# Machine-learning estimates

Sr2RuFe2KO7 [Ima2] | ML-r2SCAN+U | largest spin moment within a sphere: 3.8 μB
TiIr2Ga2 [Pmmn] | ML-DFT-r2SCAN | largest spin moment within a sphere: 0.4 μB
Ni₅SnO₂ [I4/mmm, #139] | ML-r2SCAN+rVV10 | largest spin moment within a sphere: 0.5 μB
Dy₂Fe₃Cu [P6₃/mmc, #194] | ML-DFT-r2SCAN (remark: 4f moments left out) | largest spin moment within a sphere: 2.7 μB
In₃CoBi [P2₁/m, #11] | ML-DFT-r2SCAN | largest spin moment within a sphere: 1.1 μB
Mg₃CoRh [P2₁/m, #11] | ML-DFT-r2SCAN | largest spin moment within a sphere: 1.8 μB
Ba6Cu2HgF18 [Cmce] | ML-r2SCAN+U | largest spin moment within a sphere: 0.8 μB
(NH4)2VO(Mn2O7) [P4bm] | ML-r2SCAN+U+rVV10 | largest spin moment within a sphere: 3.7 μB
LaTaVGe₂ [I4̄m2, #119] | ML-DFT-r2SCAN | largest spin moment within a sphere: 1.1 μB
Sr3CoSbO7 [I4mm] | ML-r2SCAN+U | largest spin moment within a sphere: 2.9 μB
Cs₃Ga₃Mo₂W₄O₂₄ [P2₁, #4] | ML-DFT-r2SCAN | largest spin moment within a sphere: 0.7 μB
Y₈Fe₄B₃AuCS₃ [P1̄, #2] | ML-DFT-r2SCAN | largest spin moment within a sphere: 2.0 μB
CsCuPuS₃ [Cmcm, #63] | ML-r2SCAN+rVV10 | largest spin moment within a sphere: 4.1 μB
V3CrF6 [Fm-3m] | ML-r2SCAN+U | largest spin moment within a sphere: 3.1 μB
K₃MgNpAl₂Te₁₀Cl₂ [P2, #3] | ML-r2SCAN+rVV10 | largest spin moment within a sphere: 3.6 μB
NbMnO₄ [Cmmm, #65] | ML-r2SCAN+U | largest spin moment within a sphere: 3.4 μB
MgTaZn₄Ru [Pnma, #62] | ML-DFT-r2SCAN | largest spin moment within a sphere: 0.4 μB
VNiRuCo [I4̄m2, #119] | ML-DFT-r2SCAN | largest spin moment within a sphere: 1.6 μB
Rb₂Fe(SO₄)I₃ [Pbcn, #60] | ML-r2SCAN+U | largest spin moment within a sphere: 3.8 μB
NdOs₄P₁₂ [Im3̄, #204] | ML-DFT-r2SCAN (remark: 4f moments left out) | largest spin moment within a sphere: 0.2 μB
Ca₃Co₂RhO₉ [P6₃/mmc, #194] | ML-r2SCAN+U | largest spin moment within a sphere: 1.9 μB
MgCoP₄O₁₂ [C2/c, #15] | ML-r2SCAN+U | largest spin moment within a sphere: 2.7 μB
NiNb₂O₆ [P2₁/c, #14] | ML-r2SCAN+U | largest spin moment within a sphere: 1.7 μB
CsLiMnSe₂ [P3m1, #156] | ML-DFT-r2SCAN | largest spin moment within a sphere: 4.2 μB
La₄CoAs₈Ir₇ [P4/nmm, #129] | ML-DFT-r2SCAN | largest spin moment within a sphere: 1.5 μB
La₄Al₃Fe₂₁ [Immm, #71] | ML-DFT-r2SCAN | largest spin moment within a sphere: 2.9 μB
Zn₄RuPt₃ [I4/mmm, #139] | ML-DFT-r2SCAN | largest spin moment within a sphere: 0.7 μB
NbNiSn [P6₃/mmc, #194] | ML-DFT-r2SCAN | largest spin moment within a sphere: 0.3 μB
Ti₂NiAsO₆ [P6₃mc, #186] | ML-r2SCAN+U | largest spin moment within a sphere: 1.6 μB
ScCo₆Sn₂Ge₄ [P6/mmm, #191] | ML-DFT-r2SCAN | largest spin moment within a sphere: 0.6 μB
Nb₅FeCu₁₀P₄ [R3m, #160] | ML-DFT-r2SCAN | largest spin moment within a sphere: 2.6 μB
CsFeCuAs2 [P3m1] | ML-DFT-r2SCAN | largest spin moment within a sphere: 3.1 μB